If I recall correctly, GeH<sub>6</sub>Ni has an ML-estimated refraction index of 2.09.
If I recall correctly, MoNORb has an ML-estimated refraction index of 2.22.